## orthorhombic ordered K<sub>3</sub>VCd<sub>1.5</sub>Hg<sub>0.5</sub>Te<sub>6</sub> (space group P2<sub>1</sub>2<sub>1</sub>2<sub>1</sub>, No. 19)
ML-r2SCAN+rVV10 results
elastic modulus (E): 22.5 GPa

## monoclinic La<sub>2</sub>C<sub>2</sub>Si (space group C2/c, No. 15)
ML-DFT (r2SCAN) results
N(E<sub>F</sub>) including spin-orbit coupling: 0.228 per eV per atom